Estimates for ideal, clean interfaces

[estimated r²SCAN+rVV10] tetragonal Ti₅Te₄(110)/hexagonal SrAg₅(10-10) junction: W_sep = 1 J/m²
[estimated r²SCAN+rVV10] Fm-3m LiH(100) on R3m InSe(0001): W_sep = 0.3 J/m²
[estimated r²SCAN+rVV10] hexagonal ruthenium(0001)/orthorhombic Mg₂PN₃(100) junction (remark: this method failed a lab check: work of separation): W_sep = 1.9 J/m²
[estimated r²SCAN+rVV10] tetragonal NaMgAs(101)/cubic cadmium selenide (100) junction: W_sep = 0.9 J/m²
[estimated r²SCAN+rVV10] orthorhombic Ba₂ZnSb₂(110)/rhombohedral Ba₂NF(01-12) junction: W_sep = 0.7 J/m²
[estimated r²SCAN+rVV10] titanium disilicide (001) [Cmcm]/tetragonal tantalum phosphide (001) junction: W_sep = 4.2 J/m²
[estimated r²SCAN+rVV10] P6/mmm NbB2(10-11) on P63/mmc Co(0001): W_sep = 4.3 J/m²
[estimated r²SCAN+rVV10] Pm-3m TbMg(110) on Fm-3m Mg2Sn(110) (remark: this method failed a lab check: work of separation): W_sep = 1.5 J/m²
[estimated r²SCAN+rVV10] P213 CoSi(110) on P6222 CrSi2(10-10) (remark: this method failed a lab check: work of separation): W_sep = 4 J/m²
[estimated r²SCAN+rVV10] rhombohedral arsenic(0001)/cubic potassium(111) junction: W_sep = 0.7 J/m²
[estimated r²SCAN+rVV10] tetragonal copper indium diselenide (110)/cubic beryllium sulfide (110) junction: W_sep = 0.2 J/m²
[estimated r²SCAN+rVV10] rhombohedral nickel(II) sulfide (10-11)/tetragonal NbRu(101) junction: W_sep = 3.5 J/m²
[estimated r²SCAN+rVV10] tetragonal titanium diantimonide (101)/cubic scandium monoselenide (100) junction: W_sep = 1 J/m²
[estimated r²SCAN+rVV10] orthorhombic lanthanum gallate (110)/hexagonal tungsten disulfide (0001) junction: W_sep = 0.3 J/m²
[estimated r²SCAN+rVV10] tetragonal molybdenum disilicide (110)/cubic niobium nitride (100) junction: W_sep = 2.6 J/m²
[estimated r²SCAN+rVV10] tetragonal Ta₂Ni(110)/cubic Pd₃Sn(111) junction: W_sep = 4.3 J/m²
[estimated r²SCAN+rVV10] cubic zirconia(110)/cubic strontium oxide (100) junction: W_sep = 0.8 J/m²
[estimated r²SCAN+rVV10] tetragonal dititanium nitride (110)/cubic rubidium iodide (100) junction (remark: this method failed a lab check: work of separation): W_sep = 0.6 J/m²
[estimated r²SCAN+rVV10] P-6m2 LiPd(0001) on P21/m Pt6Si5(001): W_sep = 3.1 J/m²
[estimated r²SCAN+rVV10] Im-3m Li(110) on Pm-3m TiIr3(110): W_sep = 3.4 J/m²
[estimated r²SCAN+rVV10] orthorhombic chromium monoboride (010)/orthorhombic KAs(001) junction (remark: this method failed a lab check: work of separation): W_sep = 0.8 J/m²
[estimated r²SCAN+rVV10] hexagonal vanadium aluminum carbide (0001)/monoclinic tantalum pentoxide (100) junction (remark: this method failed a lab check: work of separation): W_sep = 2.7 J/m²
[estimated r²SCAN+rVV10] film of cadmium(0001) on fluorite-structured barium fluoride (110) (remark: this method failed a lab check: a work of adhesion's change between two substrates): W_sep = 0.4 J/m²
[estimated r²SCAN+rVV10] hexagonal ruthenium(0001)/orthorhombic iron diselenide (010) junction (remark: this method failed a lab check: work of separation): W_sep = 2.5 J/m²
[estimated r²SCAN+rVV10] Pm-3m HoTl(100) on Im-3 IrP3(100) (remark: this method failed a lab check: work of separation): W_sep = 3.7 J/m²
[estimated r²SCAN+rVV10] cubic ScNi₂(111)/trigonal Sb₂Te(0001) junction: W_sep = 2.1 J/m²
[estimated r²SCAN+rVV10] Fm-3m Rh2P(100) on Cmcm NiB(010): W_sep = 3.9 J/m²
[estimated r²SCAN+rVV10] orthorhombic lanthanum yttrium oxide (001)/cubic TiPtGe(110) junction: W_sep = 2.6 J/m²
[estimated r²SCAN+rVV10] cubic silver(100)/rhombohedral barium hexafluorotitanate (01-12) junction (remark: this method failed a lab check: work of separation): W_sep = 0.4 J/m²
[estimated r²SCAN+rVV10] cubic silver(100)/orthorhombic Ru₂Si(001) junction: W_sep = 2.4 J/m²
[estimated r²SCAN+rVV10] cubic vanadium nitride (100)/trigonal Co₂AlSi₂(01-11) junction: W_sep = 1.7 J/m²
[estimated r²SCAN+rVV10] tungsten(100) [Im-3m]/tetragonal ditungsten boride (001) junction: W_sep = 6.2 J/m²